At the ML-r2SCAN+rVV10 level, a hexagonal Ti3SiC2(0001)/orthorhombic Cu2GeTe3(010) stack (remark: this method failed a lab check) shows a work per unit area to separate the interface into two free surfaces of 2.9 J/m^2.
According to ML-r2SCAN+rVV10, a cubic YH2(111)/cubic Co2FeGa(110) stack (remark: this method failed a lab check) has a work per unit area to separate the interface into two free surfaces of 2.3 J/m^2.
At the ML-r2SCAN+rVV10 level, R-3m SrCeN2(10-14) on P42/nmc ZrO2(001), fit 2 (remark: this method failed a lab check) shows a work per unit area to separate the interface into two free surfaces of 1.4 J/m^2.
At the ML-r2SCAN+rVV10 level, P6/mmm YbSi2(11-21) on Fm-3m Be2C(111) (remark: this method failed a lab check) shows a work per unit area to separate the interface into two free surfaces of 0.9 J/m^2.
According to ML-r2SCAN+rVV10, a cubic LiTl(100)/orthorhombic Ni3B(001) stack (remark: this method failed a lab check) has a work per unit area to separate the interface into two free surfaces of 2.6 J/m^2.
According to ML-r2SCAN+rVV10, R-3m Sr2NBr(10-14) on R3m BaTiO3(11-20) (remark: this method failed a lab check) has a work per unit area to separate the interface into two free surfaces of 0.8 J/m^2.
At the ML-r2SCAN+rVV10 level, a hexagonal Sr(10-11)/cubic V3Sn(110) stack (remark: this method failed a lab check) shows a work per unit area to separate the interface into two free surfaces of 2.0 J/m^2.
At the ML-r2SCAN+rVV10 level, a cubic LaB6(111)/tetragonal Pd4Se(110) stack (remark: this method failed a lab check) shows a work per unit area to separate the interface into two free surfaces of 3.1 J/m^2.
At the ML-r2SCAN+rVV10 level, Pnma LaLuO3(001) on Fm-3m Cs2TeCl6(110) (remark: this method failed a lab check) shows a work per unit area to separate the interface into two free surfaces of 0.6 J/m^2.
According to ML-r2SCAN+rVV10, a cubic SrF2(110)/rhombohedral ZnPtF6(01-12) stack (remark: this method failed a lab check) has a work per unit area to separate the interface into two free surfaces of 0.3 J/m^2.
According to ML-r2SCAN+rVV10, a tetragonal Zr3GeO8(101)/orthorhombic Sr2Sn(100) stack (remark: this method failed a lab check) has a work per unit area to separate the interface into two free surfaces of 2.0 J/m^2.
According to ML-r2SCAN+rVV10, a tetragonal MoB(001)/6H SiC(0001)A stack, coincidence cell 2 (remark: this method failed a lab check) has a work per unit area to separate the interface into two free surfaces of 4.4 J/m^2.